Predictions of a model fitted to DFT:

monoclinic Ba5PSe3 in P2/m, monoclinic / ML-HSE06 / estimated band gap 0.00 eV
Mn2Zr3S8 in C2/m / ML-HSE06 / estimated band gap 1.46 eV
monoclinic K2MnAsO3F4 in P21/c, monoclinic / ML-HSE06 / estimated band gap 3.69 eV
trigonal Ba3TeSe in P3m1, trigonal / ML-HSE06 / estimated band gap 0.00 eV
trigonal Eu10Nb9In3Bi9 in P3, trigonal / ML-HSE06 / estimated band gap 0.00 eV
trigonal Ca4Zn9Cu3O16 in P3121, trigonal / ML-HSE06 / estimated band gap 2.94 eV
monoclinic tin(IV) carbonate in P21/c, monoclinic / ML-G0W0 with spin-orbit coupling / estimated band gap 6.45 eV
rhombohedral NiCr2ReO6 in R-3, rhombohedral / ML-HSE06 / estimated band gap 2.46 eV
Na2PdC2 in P-3m1 / ML-HSE06 / estimated band gap 1.69 eV
cubic MnZn in Pm-3m, cubic / ML-HSE06 / estimated band gap 0.00 eV
monoclinic ordered Al0.3In0.2Ga0.5P in Cc, monoclinic / ML-DD-r2SCANH with spin-orbit coupling / estimated band gap 2.42 eV
triclinic Al4Si33C36 in P1, triclinic / ML-HSE06 / estimated band gap 2.90 eV
monoclinic KGa2F4 in C2/c, monoclinic / ML-HSE06 / estimated band gap 3.35 eV
monoclinic InK3Al4I16 in P2, monoclinic / ML-HSEsol / estimated band gap 3.82 eV
tetragonal KLaMo2O8 in I-4, tetragonal / ML-HSE06 / estimated band gap 5.02 eV
orthorhombic MnTeN2 in Pna21, orthorhombic / ML-HSE06 / estimated band gap 1.37 eV
tetragonal WPd6Y in P4/mmm, tetragonal / ML-HSE06 / estimated band gap 0.00 eV
tetragonal K2Al4ZnH4Ru2 in P4/mmm, tetragonal / ML-HSE06 / estimated band gap 0.00 eV
La2O2S in P-3m1 / ML-HSE06 / estimated band gap 4.10 eV
monoclinic DyIrPt2Br14 in C2/m, monoclinic / ML-HSE06 (remark: 4f levels left out) / estimated band gap 2.02 eV
tetragonal K8Tl3C2O6F9 in I4mm, tetragonal / ML-DD-RSH-CAM with spin-orbit coupling / estimated band gap 5.17 eV
triclinic Na5Sc2V2O9(PO4) in P-1, triclinic / ML-HSE06 / estimated band gap 5.02 eV
cubic Sr3Y2Mg3Te4S5 in F-43m, cubic / ML-HSE06+D3 / estimated band gap 2.52 eV
tetragonal KBa3Hf2NbO10 in P4/mmm, tetragonal / ML-HSE06 / estimated band gap 3.51 eV
rhombohedral ordered Ca2ZnSb0.25As1.75 in R3, rhombohedral / ML-HSE06 / estimated band gap 1.34 eV
rhombohedral Te2GeS4 in R-3m, rhombohedral / ML-HSE06+D3 / estimated band gap 0.26 eV
triclinic RbMoH2Br8 in P-1, triclinic / ML-HSE06 / estimated band gap 0.92 eV
S15H10Cl2O in P-1 / ML-HSE06 / estimated band gap 3.57 eV
RaGeO3 in P63/mmc / ML-HSE06 / estimated band gap 4.25 eV
orthorhombic Si30Sn4RhS2 in Imm2, orthorhombic / ML-DD-RSH-CAM with spin-orbit coupling / estimated band gap 0.52 eV
rhombohedral MgCeF6 in R-3, rhombohedral / ML-GW (G₀W₀@r2SCAN) / estimated band gap 7.64 eV
Th3Al10Sb11P3 in Pna21 / ML-HSE06 / estimated band gap 0.63 eV